Learned estimates of DFT results (not calculations).

Calculations on neutral V_Ag in orthorhombic Ag2SiTe2S (#36) (Ag-rich conditions) with ML-DFT (r2SCAN) yield a formation energy E_f of 0.23 eV.
Calculations on BiV2O5 (P21/c) with ML-r2SCAN+U (remark: without LO-TO splitting) yield a highest-frequency Γ mode without LO–TO splitting of 795 cm-1.
With ML-r2SCAN+U and HSE06, we obtain for Mg2ScWO6 (P21/c) an electronic contribution to the dielectric constant of 4.43.
With ML-r2SCAN+rVV10, we obtain for orthorhombic HfP2S7 (#70) (remark: without LO-TO splitting) a highest-frequency Γ mode without LO–TO splitting of 640 cm-1.
Calculations on amorphous Al45O30.3N24.8 with ML-r2SCAN+rVV10 (remark: a learned potential made the glass) yield a Young's modulus (Y) of 198 GPa.
Calculations on the trigonal Fe2Ni6O9 (2-1-12) surface (#162) with ML-DFT (r2SCAN) yield an E_vac − E_VBM of 4.84 eV.
Calculations on Hf5Si3 on AlP(110) with ML-r2SCAN with HSE06 band edges (remark: this method failed a lab check) yield an n-type Schottky barrier of 0.52 eV.
Calculations on tetragonal CoCs6P3O12 (#87) with ML-r2SCAN+U yield a formation energy from the elements of -2.35 eV atom⁻¹.